Values estimated by a neural network for possibly hypothetical materials.

We ran ML-r2SCANh on Sc$_{2}$WO$_{6}$ [No. 13] and found that its static dielectric constant ε$_{0}$ is 26.3. When SrPd$_{4}$O$_{8}$ [No. 166] is calculated with ML-r2SCAN meta-GGA, the static dielectric constant ε$_{0}$ is 11.3. When Sr(SCN)$_{2}$ [No. 15] is calculated with ML-r2SCAN meta-GGA, the static dielectric constant ε$_{0}$ is 6.42. We ran ML-r2SCAN meta-GGA on MnNpO$_{4}$(OH)$_{2}$ [No. 2] and found that its static dielectric constant ε$_{0}$ is 13.2. When TiSnO4 [P21] is calculated with ML-PBE0, the static dielectric constant ε$_{0}$ is 32.2. When CaNdBO$_{4}$ [No. 107] is calculated with ML-HSE06 hybrid DFT, the static dielectric constant ε$_{0}$ is 20.5. We ran ML-r2SCAN and r2SCAN+rVV10 on Ga$_{3}$Se$_{4}$ [No. 62] and found that its static dielectric constant ε$_{0}$ is 11.0. When CaHf$_{2}$TeO$_{8}$ [No. 65] is calculated with ML-r2SCAN+U and HSE06, the static dielectric constant ε$_{0}$ is 15.4. We ran ML-r2SCAN meta-GGA on BaNiAs2O7 [P-1] and found that its static dielectric constant ε$_{0}$ is 9.4. We ran ML-r2SCAN meta-GGA on Li$_{3}$SN$_{3}$ [No. 9] and found that its static dielectric constant ε$_{0}$ is 8.0. We ran ML-r2SCAN meta-GGA on Ba$_{3}$La$_{3}$Al$_{4}$Mo$_{3}$O$_{18}$ [No. 2] and found that its static dielectric constant ε$_{0}$ is 20.5. When K$_{4}$Ca$_{4}$SbAs$_{3}$ [No. 143] is calculated with ML-r2SCAN and HSE06, the static dielectric constant ε$_{0}$ is 11.0. We ran ML-PBEsol+U on NpAgAuF8 [C2] and found that its static dielectric constant ε$_{0}$ is 8.3. When As9S7 [P1] is calculated with ML-r2SCAN and r2SCAN+rVV10, the static dielectric constant ε$_{0}$ is 7.0. When BaGe$_{2}$Te$_{5}$ [No. 227] is calculated with ML-r2SCAN and r2SCAN+rVV10, the static dielectric constant ε$_{0}$ is 17.4. We ran ML-r2SCAN meta-GGA on CaZrSeO6 [P312] and found that its static dielectric constant ε$_{0}$ is 14.0. When Fe$_{17}$V$_{2}$O$_{4}$(PO$_{4}$)$_{11}$ [No. 1] is calculated with ML-r2SCAN+U and HSE06, the static dielectric constant ε$_{0}$ is 9.3. We ran ML-r2SCAN+rVV10 and PBEsol+U on Ra$_{3}$VRhSeS$_{5}$ [No. 164] and found that its static dielectric constant ε$_{0}$ is 19.3. We ran ML-r2SCAN+U, with HSE06's ε∞ on MgCaSn$_{2}$O$_{6}$ [No. 7] and found that its static dielectric constant ε$_{0}$ is 14.1. We ran ML-r2SCAN+U, with HSE06's ε∞ on Mg$_{3}$(SO$_{4}$)$_{2}$(SeO$_{4}$) [No. 63] and found that its static dielectric constant ε$_{0}$ is 6.46. When Sr$_{2}$GaNbO$_{6}$ [No. 87] is calculated with ML-r2SCAN+U, the static dielectric constant ε$_{0}$ is 30.0. When HgRe2O8 [P-3] is calculated with ML-r2SCAN meta-GGA, the static dielectric constant ε$_{0}$ is 6.49. We ran ML-r2SCAN meta-GGA on HfPbON$_{2}$ [No. 1] and found that its static dielectric constant ε$_{0}$ is 35.5. When AlCr$_{2}$VO$_{6}$ [No. 146] is calculated with ML-r2SCAN+U and HSE06, the static dielectric constant ε$_{0}$ is 11.9.